Ra2LaAlS5 (Cmc2_1, no. 36) by ML-r²SCAN+rVV10 and r²SCAN => maximum polar-mode LO frequency ω_LO 488 cm-1
Rb2(OH)Cl (P2_1/m, no. 11) by ML-r²SCAN+rVV10 and r²SCAN => maximum polar-mode LO frequency ω_LO 3554 cm-1
CsHgCl3 (P3_121, no. 152) by ML-r²SCAN+rVV10 and r²SCAN => maximum polar-mode LO frequency ω_LO 301 cm-1
SrV2Se6 (C2/c, no. 15) by ML-r²SCAN => maximum polar-mode LO frequency ω_LO 378 cm-1
ScRhPuO6 (P312) by ML-r²SCAN and HSE06 => maximum polar-mode LO frequency ω_LO 699 cm-1
Cs3VSO3 (R3c, no. 161) by ML-r²SCAN => maximum polar-mode LO frequency ω_LO 854 cm-1
KNaO (P4/nmm, no. 129) by ML-r²SCAN+rVV10 and r²SCAN => maximum polar-mode LO frequency ω_LO 445 cm-1
Na2ZrSeS2 (C2/m, no. 12) by ML-r²SCAN and r²SCAN+rVV10 => maximum polar-mode LO frequency ω_LO 342 cm-1
MoAl2C3 (Cmc2_1, no. 36) by ML-r²SCAN => maximum polar-mode LO frequency ω_LO 919 cm-1
Fr2GeS3 (C2/m) by ML-r²SCAN+rVV10 and r²SCAN => maximum polar-mode LO frequency ω_LO 451 cm-1
Zn2AlPN4 (I-4, no. 82) by ML-r²SCAN => maximum polar-mode LO frequency ω_LO 1008 cm-1
Ra3GeO5 (P-43m, no. 215) by ML-r²SCAN => maximum polar-mode LO frequency ω_LO 727 cm-1
Li3TbTe3 (R-3, no. 148) by ML-r²SCAN and HSE06 => maximum polar-mode LO frequency ω_LO 340 cm-1
microcline KAlSi3O8 by ML-r²SCAN => maximum polar-mode LO frequency ω_LO 1228 cm-1
K2(OH)Cl (P21/m) by ML-r²SCAN+rVV10 and r²SCAN => maximum polar-mode LO frequency ω_LO 3673 cm-1
Rb4CdF6 (R-3c, no. 167) by ML-r²SCAN and HSE06 => maximum polar-mode LO frequency ω_LO 356 cm-1
Gd2S3 (P-3m1, no. 164) by ML-r²SCAN => maximum polar-mode LO frequency ω_LO 318 cm-1
LiTlAgInS4 (I-4) by ML-r²SCAN and r²SCAN+rVV10 => maximum polar-mode LO frequency ω_LO 383 cm-1
CuPSe3F6 (C2/m, no. 12) by ML-r²SCAN and r²SCAN+rVV10 => maximum polar-mode LO frequency ω_LO 913 cm-1
Ag2In2Te3S (C2, no. 5) by ML-r²SCAN and r²SCAN+rVV10 => maximum polar-mode LO frequency ω_LO 308 cm-1
Ba2CsInO4 (P2_1, no. 4) by ML-r²SCAN => maximum polar-mode LO frequency ω_LO 589 cm-1
KZn2(BO3)Cl2 (R32) by ML-r²SCAN => maximum polar-mode LO frequency ω_LO 1318 cm-1
Cs4Cd2PbGe (Amm2, no. 38) by ML-r²SCAN => maximum polar-mode LO frequency ω_LO 181 cm-1
Sr10VZnH15O4F4 (Pmna, no. 53) by ML-r²SCAN => maximum polar-mode LO frequency ω_LO 1524 cm-1
Mg3ZnGe2S8 (P2_1/c, no. 14) by ML-r²SCAN => maximum polar-mode LO frequency ω_LO 459 cm-1
CdAg6Hg2I12 (I-42m, no. 121) by ML-r²SCAN+rVV10 and r²SCAN => maximum polar-mode LO frequency ω_LO 153 cm-1
Cs10Mo10S3O32 (C222_1, no. 20) by ML-r²SCAN => maximum polar-mode LO frequency ω_LO 950 cm-1
Cd3GeTe3Se (C2, no. 5) by ML-r²SCAN and r²SCAN+rVV10 => maximum polar-mode LO frequency ω_LO 218 cm-1
Hg3Te2S (P3m1, no. 156) by ML-r²SCAN+rVV10 and r²SCAN => maximum polar-mode LO frequency ω_LO 250 cm-1
ZnIn2ZrN4 (I-42m, no. 121) by ML-r²SCAN => maximum polar-mode LO frequency ω_LO 707 cm-1
Ag2PuO4 (P2/m, no. 10) by ML-r²SCAN => maximum polar-mode LO frequency ω_LO 713 cm-1